Estimates, from a fitted model

For each compound: ML-estimated modulus of elasticity [GPa]; ML-estimated volume per atom [Å³]; ML-estimated highest phonon frequency [THz]; ML-estimated thermal conductivity [W/m·K]
V₂Mo₂O₁₁: 84 13.4 29.9 4.01
Hf₃N₂: 324 13.8 15.8 21.1
Ba₄Gd₆O₂₉Ru₂Sn₆: 180 13.7 22.4 1.93
Au₆Mn₂₃ (No. 225): 147 14.8 7.28 15.7
Lu₂Y₂Er₂Ge₆O₂₁: 156 13.2 27.4 3.22
Mn0.19TePb0.81: 50 32 3.02 1.00
Ni4Sb3.7Sn8.3 (Im-3): 102 22 6.10 34.4
Sn₂BaO₅: 158 14.1 22.8 4.02
CeAl1.3Si0.7: 122 22 11.9 2.43
Cu₉Mn₃Tb₂As₇: 99 15.8 7.41 2.71
Tb₀.₈Y₀.₂C₀.₉₆ (No. 225): 154 16.8 23.9 6.8
HfNbVTiBeIr5: 297 14.7 12.7 11.5
Bi₀.₈Co₆.₃₂Cr₀.₀₁₇₆W₀.₈₆₂₄: 195 12.6 8.42 10.1
KZn3Si2O6: 93 13.6 29.5 2.38
Mg₀.₂Cd₀.₈: 46.0 21 5.11 66
BaMn1.08Fe0.92As2: 83 22 7.74 2.13
Fe₂S₃ (iron sesquisulfide): 95 15.9 12.3 5.1
Cu₂Ga₀.₀₆Ge₀.₉₄Se₃: 56 22 8.54 1.59
W₃Cu₆Fe₂S₁₅: 49.1 21 13.7 3.08
NdOs0.8Si2.2C: 202 15.9 19.7 12.8
NiMnFe: 159 12.5 8.48 48.4
Hf0.8V0.2C: 440 11.9 20.2 20.9
Ta₀.₂₉₇Al₀.₄₅Fe₀.₂₂Ge₀.₀₃₃: 257 14.7 13.9 5.7
SrFe2As1.42P0.58: 106 18.3 10.1 2.96
O2AlN: 144 10.9 37.9 9.7
Ba₀.₉₂Ni₄Sb₁₀.₉₂Sn₁.₀₈: 108 23 6.56 10.4
Hf3Mn2Ge6: 188 16.3 8.23 6.0
Ta₀.₃Dy₀.₇C₀.₉₄: 252 14.6 21.1 15.2
Al₅CoY: 183 17.2 11.1 45.1
Ti₃Si₀.₃Ge₀.₇C₂: 317 12.2 20.4 33.2
YN2: 219 12.1 37.7 13.8
MnNi2: 201 11.9 7.99 50.0